Estimates for ideal, clean interfaces

P63mc AlN(11-20) on Pnma Sr2Si(001) was studied in estimated r2SCAN+rVV10, where its work of separation equals 1.05 J/m².
a film of hexagonal TiSe(10-10) on cubic Ni(111) was studied in estimated r2SCAN+rVV10, where its work of separation equals 2.65 J/m².
Within estimated r2SCAN+rVV10, a film of cubic BaNbO3(100) on cubic MgAg(100) is found to have a work of separation of 1.21 J/m².
Within estimated r2SCAN+rVV10, a film of hexagonal Ta3AlC2(0001) on orthorhombic Ca2Al2O5(110) (remark: this method failed a lab check: work of separation) is found to have a work of separation of 1.54 J/m².
a film of tetragonal La2BiO2(103) on cubic Rh(100) was studied in estimated r2SCAN+rVV10, where its work of separation equals 2.34 J/m².
Within estimated r2SCAN+rVV10, a film of orthorhombic Co2Si(100) on monoclinic BiVO4(010) (remark: this method failed a lab check: work of separation) is found to have a work of separation of 1.89 J/m².
a film of cubic Pd(111) on hexagonal YbSi2(11-20) was studied in estimated r2SCAN+rVV10, where its work of separation equals 3.91 J/m².
Within estimated r2SCAN+rVV10, a film of tetragonal InGaSb2(100) [zincblende (110)] on cubic CdF2(110) is found to have a work of separation of 0.63 J/m².
Within estimated r2SCAN+rVV10, a film of cubic TbZn(110) on cubic TaC(100) is found to have a work of separation of 2.38 J/m².
I-42d CdSiAs2(101) on I-42d AgGaSe2(101) was studied in estimated r2SCAN+rVV10, where its work of separation equals 0.8 J/m².
Within estimated r2SCAN+rVV10, I4/mcm TiSb2(110) on P63/mmc Zr2InN(0001) is found to have a work of separation of 3.49 J/m².
Cmcm YSi(010) on Pnma LaAsTe(101) was studied in estimated r2SCAN+rVV10 (remark: this method failed a lab check: work of separation), where its work of separation equals 1.06 J/m².
a film of rhombohedral Al4C3(0001) on cubic Li2S(111) was studied in estimated r2SCAN+rVV10, where its work of separation equals 0.45 J/m².
a film of cubic ScN(100) on tetragonal Ag2BaGeS4(001) was studied in estimated r2SCAN+rVV10, where its work of separation equals 0.7 J/m².
Within estimated r2SCAN+rVV10, a film of hexagonal Os(0001) on tetragonal CuAl2(110) is found to have a work of separation of 4.9 J/m².
Fm-3m Co(100) on P4/mbm Hf3Si2(111) was studied in estimated r2SCAN+rVV10, where its work of separation equals 4.09 J/m².
Within estimated r2SCAN+rVV10, a film of hexagonal TaS2(0001) on cubic NbO(100) is found to have a work of separation of 2.66 J/m².
Pa-3 PdSb2(110) on I41/amd MoB(001) was studied in estimated r2SCAN+rVV10, where its work of separation equals 2.43 J/m².
a film of cubic Co2FeAl(110) on cubic ScAuSn(110) was studied in estimated r2SCAN+rVV10 (remark: this method failed a lab check: work of separation), where its work of separation equals 3.04 J/m².
a film of cubic GdSb(100) on cubic Co2FeAl(100) was studied in estimated r2SCAN+rVV10, where its work of separation equals 2.64 J/m².
Within estimated r2SCAN+rVV10, a film of cubic SrPd2(111) on hexagonal C(0001) is found to have a work of separation of 0.85 J/m².
Within estimated r2SCAN+rVV10, a film of tetragonal MnAl(001) on tetragonal Ti2N(111) is found to have a work of separation of 3.87 J/m².
Within estimated r2SCAN+rVV10, a film of orthorhombic NbB(001) on cubic CuI(110) (remark: this method failed a lab check: work of separation) is found to have a work of separation of 1.74 J/m².
a film of hexagonal AlB2(10-12) on cubic Co(110) was studied in estimated r2SCAN+rVV10, where its work of separation equals 4 J/m².
Within estimated r2SCAN+rVV10, P63mc Ru7B3(0001) on P63/m Si3N4(0001) (remark: this method failed a lab check: work of separation) is found to have a work of separation of 3.91 J/m².
a film of tetragonal TaNi2(001) on cubic NdPdBi(100) was studied in estimated r2SCAN+rVV10 (remark: this method failed a lab check: work of separation), where its work of separation equals 2.63 J/m².
a film of cubic MgAu(100) on rhombohedral MoB2(01-12) was studied in estimated r2SCAN+rVV10, where its work of separation equals 2.59 J/m².
a film of hexagonal ThNi2(10-11) on orthorhombic Ru5Si3(010) was studied in estimated r2SCAN+rVV10, where its work of separation equals 4.28 J/m².
a film of hexagonal Ti2GaN(0001) on hexagonal K3As(0001) was studied in estimated r2SCAN+rVV10 (remark: this method failed a lab check: work of separation), where its work of separation equals 0.95 J/m².
Within estimated r2SCAN+rVV10, a film of cubic RuS2(100) on orthorhombic Sr2Sn(001) is found to have a work of separation of 1.17 J/m².
a film of orthorhombic PtGe(001) on tetragonal Si3Ge(112) [diamond structure (110)] was studied in estimated r2SCAN+rVV10 (remark: this method failed a lab check: work of separation), where its work of separation equals 2.76 J/m².
a film of cubic Na(100) on cubic ThRh3(110) was studied in estimated r2SCAN+rVV10, where its work of separation equals 1.64 J/m².